* ordered AlSi₀.₇₅Ge₀.₂₅F₄ (space group Cc, monoclinic): ML-DD-r2SCANH with spin-orbit coupling estimated band gap 5.72 eV
* Ba₃HfIn₆Au₆ (space group F-43m, cubic): ML-DFT-r2SCAN bare plasma frequency ωpl 2.93 eV
* Nb₂SbS₁₀ (space group P2₁2₁2, orthorhombic), Nb self-interstitial (Nbᵢ), under the most favorable growth conditions for the defect: ML-r2SCAN+rVV10 with HSE06 band edges (remark: further charges may be stable) formation energy with the Fermi level at midgap 2.66 eV
* AlSb (110) on SrBiO₃ (010): ML-r2SCAN+rVV10 (remark: this method failed a lab check) interfacial work of separation 2.24 J/m^2
* Ba₃ZnPtO₆ (space group R-3c, rhombohedral), Zn vacancy diffusion, ion charge: 2, path: the easiest: ML-r2SCAN on a learned potential's paths E_mig 1.59 eV
* DyAsO₃ (space group Pnma, orthorhombic): ML-r2SCAN+U hole effective mass 1.56 m_0
* C₆H₁₀CoN₂O₈ (space group C2/c, monoclinic): ML-r2SCAN+U and HSE06 electronic part of the relative permittivity (εel) 2.56
* β-AlGa₀.₇₅In₀.₂₅O₃/β-In₀.₅Al₀.₅GaO₃ heterojunction on a (001) β-Al₁.₅Ga₀.₅O₃ substrate: an ML model of a dielectric-dependent hybrid+SOC (remark: this method failed a lab check) band offset VBM(first layer) − VBM(second layer) -0.42 eV
* a-P–Te–S (25 at.% P, 30 at.% Te and 45 at.% S): ML-DFT-r2SCAN (remark: a learned potential made the glass) static dielectric constant ε0 14.5
* R-3m RbNdSe2(0001) on R-3m CaGa2As2(10-14): ML-r2SCAN+rVV10 (remark: this method failed a lab check) interfacial work of separation 0.25 J/m^2
* BaSn₃Mo₄Se₁₂ (space group P-1, triclinic): ML-r2SCAN+U (remark: without LO-TO splitting) highest phonon wavenumber at q = 0 (without LO–TO splitting) 303 cm⁻¹
* SrNiO2 (space group R-3m), (10-14) surface: ML-r2SCAN+U IP 3.57 eV
* Mg9S2 (space group I41/amd), (110) surface: ML-DFT-r2SCAN surface energy γ 0.63 J/m^2
* CaInCo₄ (1 1 1) surface (space group Pmmm, orthorhombic): ML-DFT-r2SCAN E_ads(H) from r2SCAN -0.76 eV
* Zr₅Si₂C₃ (01-18) surface (space group R-3m, rhombohedral): an ML model of the study of adsorption in HSE06+D4 (starting from r2SCAN's structures) adsorption energy of hydrogen from HSE06 with the D4 dispersion correction -1.03 eV
* Al₀.₃₁₂₅In₀.₆₈₇₅As/GaAs heterojunction on a (001) InAs substrate: ML-HSE06+SOC (remark: this method failed a lab check) band offset CBM(second layer) − CBM(first layer) -0.16 eV